Neural-network predictions for possibly hypothetical materials.

We ran ML-r²SCAN+rVV10 with HSE06 band edges on HfS<sub>2</sub> monolayer on an IrO<sub>2</sub>(110) electrode (remark: this method failed a lab check) and found that its n-type Schottky barrier height is 1.0 eV.
We ran ML-r2SCAN meta-GGA on the (110) surface of ScCoRhGa (F-43m) and found that its work function is 4.1 eV.
We ran ML-r2SCAN meta-GGA on VTiN<sub>2</sub> (C2/c, No. 15) and found that its average linear thermal expansivity at room temperature is 7 ppm/K.
We ran ML-r²SCAN+rVV10 on Ca<sub>5</sub>SbP<sub>2</sub> (I4/mcm, No. 140) and found that its G is 36 GPa.
When the In<sub>0.5</sub>Al<sub>0.5</sub>As/In<sub>0.375</sub>Al<sub>0.5</sub>Ga<sub>0.125</sub>As heterojunction grown on InP(001) is calculated with ML-HSE06 + spin-orbit coupling (remark: this method failed a lab check), the CBM of In<sub>0.375</sub>Al<sub>0.5</sub>Ga<sub>0.125</sub>As relative to In<sub>0.5</sub>Al<sub>0.5</sub>As is 0.0 eV.
When the β-AlIn<sub>0.5</sub>Ga<sub>0.5</sub>O<sub>3</sub>/β-Al<sub>0.5</sub>In<sub>0.5</sub>GaO<sub>3</sub> heterojunction grown on β-Al<sub>0.25</sub>Ga<sub>1.75</sub>O<sub>3</sub>(−201) is calculated with an ML model of a dielectric-dependent hybrid + spin-orbit coupling (remark: this method failed a lab check), the VBM of β-AlIn<sub>0.5</sub>Ga<sub>0.5</sub>O<sub>3</sub> relative to β-Al<sub>0.5</sub>In<sub>0.5</sub>GaO<sub>3</sub> is -0.2 eV.
When AlCa<sub>2</sub>B<sub>6</sub> (P2, No. 3) is calculated with ML-r2SCAN meta-GGA, the G is 105 GPa.
We ran ML-r²SCAN+rVV10 on C<sub>16</sub>H<sub>12</sub>F<sub>5</sub>NO<sub>2</sub> (P2<sub>1</sub>, No. 4) and found that its m<sub>h</sub>* is 12 m_e.
We ran ML-r2SCAN meta-GGA on InAuY (Immm, No. 71) and found that its formation energy per atom is -0.8 eV per atom.
We ran ML-HSE06 hybrid DFT on ZrTl<sub>2</sub>F<sub>6</sub> (Fm-3m, No. 225) and found that its predicted energy gap is 6.0 eV.
We ran ML-r²SCAN and r²SCAN+rVV10 on Al2HfS4 (P63/mmc) and found that its clamped-ion dielectric permittivity ε(∞) is 7.4.
We ran ML-r2SCAN meta-GGA on Ti<sub>6</sub>GeGa<sub>2</sub> (P4<sub>2</sub>/mnm, No. 136) and found that its plasma energy is 2.1 eV.